Rough figures, taken from calculations and perturbed at random.

Our approximate r²SCAN estimate of the energy of segregation to the interface from within Al0.25Ga0.75N for the copper interstitial at the interface between Al0.25Ga0.75N and the GaN(0001) substrate (2.85 × 10¹⁴ atoms per square centimeter) is -0.1 eV.
According to approximate r²SCAN, the E(impurity at interface) − E(impurity in bulk Si) for B in place of Ge or Si at the interface of Ge on Si(001) (1.69×10¹⁴ per cm²) equals -0.36 eV.
The approximate HSE06 donor ionization energy (1+/0) for As on C's site next to N on C's site in C (Fd-3m) is 3.04 eV.
For the complex formed by a hydrogen interstitial defect and an aluminum dopant on a gallium site (H_{i}–Al_{Ga}) in IGZO (InGaZnO4) (No. 10, ordered alloy structure), the binding energy of the complex (positive if bound) for neutral defects at the approximate HSE06 level of theory is about -0.17 eV.
For a nitrogen dopant on an oxygen site (N_{O}) in monoclinic zirconium dioxide (No. 14), the metastable ε(4+/3+) − E_v at the approximate PBE0 level of theory is 1.97 eV.
For the binding energy of the complex (positive if bound) for (Al_{La}-Si_{La})^{2+} formed from Al_{La}^{1+} + Si_{La}^{1+} for the complex formed by a silicon dopant on a lanthanum site and an aluminum dopant on a lanthanum site (Si_{La}–Al_{La}) in hexagonal lanthana (No. 164), the approximate r²SCAN value is -0.14 eV.
Density functional theory with approximate HSE06 puts the relative energy when substituting for Al in the first AlAs atomic layer (main interface site = 0) for interfacial Sc occupying Al or Ga lattice sites in the AlAs/GaAs(001) heterostructure (1.56 × 10¹⁴ atoms per square centimeter) at about 0.02 eV.
Turning to Si in place of Al or Ga at the interface of AlN on GaN(0001) (0.71×10¹⁴ per cm²), the approximate r²SCAN energy of segregation to the interface from within AlN amounts to about -0.2 eV.
Based on approximate r²SCAN with HSE06 band edges, the p-SBH for CoSi2 on Si(110), with segregated Li (remark: this method failed its lab check) is estimated at 0.66 eV.
The approximate r²SCAN data give the ε(2-/3-) − E_v for the complex formed by a fluorine interstitial defect and a carbon dopant on a silicon site (F_{i}–C_{Si}) in quartz (silicon dioxide) (No. 154) (remark: some electrons of C_Si–F_i(-3) may be the host's own; C_Si–F_i(-3) may not be converged; C_Si–F_i can rearrange into a lower defect) as 6.38 eV.
Within the approximate r²SCAN+rVV10 with HSE06 band edges approximation, the conduction band offset E_c(PbTiO3) − E_c(SmSI) for cubic PbTiO3(100) on rhombohedral SmSI(0001) (remark: 4f levels left out) takes the value about 0.5 eV.
For a Σ13(134) grain boundary in Cu with S in hole 1 and C in hole 2 and O for its roomy atom, we find the approximate r²SCAN (Ansatz, relaxing) ΔE_seg per defect to be about -0.8 eV.
Based on approximate PBE0, the ε(3+/2+) − E_v for Hf on In's site next to W on In's site in InGaZnO4 (P2/m, an ordered alloy) is estimated at 3.17 eV.
Note on Li as an interstitial at the interface of Ge on Si(001) (1.69×10¹⁴ per cm²): E(impurity at interface) − E(impurity in bulk Si) with approximate HSE06 is about -0.03 eV.
If you need the metastable E_c − ε(2+/1+) for Al on Mg's site next to Ga on Mg's site in MgO (Fm-3m), approximate HSE06 gives 1.21 eV.
The change in electron barrier height (ΔΦ_B,n) obtained with approximate r²SCAN (VASP, relaxed) for silicon contacted by amorphous Ti0.50Si0.50 (sample 9) with B in place of Si at site 1 of plane 3 (4 neighboring Si atoms) is about 0.29 eV.
